Please note that all values here are machine-learned estimates of the indicated method's results, not actual calculations or measurements. Some random noise has been added.

With exchange and correlation described by ML-hybrid DFT (HSE06), the association energy (energy released on pairing) for neutral pair from neutral constituents for F on O's site next to interstitial S in cubic Y2O3 (Ia-3) is 3.61 eV.
For trichromium silicide on silicon (110) with the Ga-on-Si substitution at the interface (remark: an idealized interface), the interfacial dopant segregation energy expected from ML-DFT (r2SCAN) is about -0.56 eV.
Our ML-hybrid DFT (HSE06) estimate of the association energy (positive if bound) for neutral defects for a native N interstitial next to an interstitial vanadium atom in h-BN is about 3.6 eV.
Modelling the B-Fe pair (BGe–FeGe) in zinc blende Si0.5Ge0.5 (ordered arrangement of the alloy atoms) with ML-hybrid DFT (HSE06), one finds that the binding energy (positive means attraction) for neutral defects is 0.4 eV.
The short answer is that the ML-hybrid DFT (HSE06) binding energy (positive if they attract) (between neutral defects) for interstitial Ti complexed with interstitial Na in zinc-blende BN is 3.6 eV.
[ML-DFT (r2SCAN)] The impurity-modified work of separation for gold (111) bonded to Pd-terminated PdCoO₂ (0001) with S impurities at 6.3e14 cm⁻² in between (remark: not checked against measurements) is 0.2 J/m^2.
For a pair made of an In dopant on a Sc site and a Sc self-interstitial in C-type Sc₂O₃, the association energy (isolated defects minus complex) for neutral pair from neutral constituents at the ML-hybrid DFT (HSE06) level of theory is 0.72 eV.
The table lists the ML-hybrid DFT (HSE06) binding energy for neutral pair from neutral constituents (positive if bound) for the Ta_i–S_Ge pair in zinc-blende SiGe (an ordered alloy) as about 1.6 eV.
Question: For the YCu₂/silicon (111) heterointerface hosting interstitial Cr (remark: an idealized interface), what is the bulk-to-interface transfer energy (dopant energy at the best interface site minus that in the semiconductor) in ML-DFT (r2SCAN)? Answer: -1.44 eV.
With the ML-DFT (r2SCAN) functional, the best-site segregation energy for an interface between niobium and silicon (110) containing the S_Si substitutional defect (remark: an idealized interface) works out to -2.9 eV.
For a single Ag interstitial at the chromium/germanium (111) interface (remark: an idealized interface), the segregation energy per dopant atom expected from ML-DFT (r2SCAN) is -0.9 eV.
For reference, the ML-hybrid DFT (HSE06) E_bind (energy cost of separating the pair) for neutral pair from neutral constituents for substitutional Au complexed with an interstitial Ru atom in germanium is 1.3 eV.
If you need the neutral-interstitial binding energy for the defect in diamond-cubic Ge (Fd-3m) made by adding interstitial Zn to the vacancy-centred Mg4V cluster, ML-hybrid DFT (HSE06) gives 3.3 eV.
Applied to the vanadium/SiGe (110) interface with one Ag atom in an interstitial position (remark: an idealized interface), ML-DFT (r2SCAN) gives the interface segregation energy as -2.1 eV.
ML-hybrid DFT (HSE06) | the Sn-Mg pair (Sn_Si–Mg_Ge) in zinc-blende Si0.5Ge0.5 (an ordered alloy) | binding energy (positive if they attract) (between neutral defects) | 0.5 eV
